Estimates, from a fitted model

Columns: ML-estimated Debye temperature Θ_D [K]; ML-estimated shear modulus [GPa]; ML-estimated formation enthalpy [eV/atom]
Re₃Ge₆.₇Ga₀.₃ | 430 110 -0.05
OsBGd | 280 67 -0.45
LaNi₂Sb₂ | 270 41 -0.74
Sr2Cd2Si3O10 | 450 50 -2.86
NaN₂ | 370 16 -0.06
Sb₂Pb₃O | 140 18 -0.41
Eu₀.₇Ba₀.₃O | 320 49 -3.11
CaAs₁₂Os₄ | 350 73 -0.35
CoAs₀.₇₅P₀.₂₅ | 420 80 -0.36
MgZnSn | 300 32 -0.18
DyRe₂SiS | 290 72 -0.83
HfAsTiVZr (Im-3m, No. 229) | 290 67 -0.68
Cs₁.₂₅Rb₀.₇₅O | 130 6.9 -1.21
Tb₃Sn₃Au₇ | 170 27 -0.71
RbAl2PO11 | 380 21 -1.79
Ir₀.₉₁Se₁.₅Te₀.₅ | 230 47 -0.38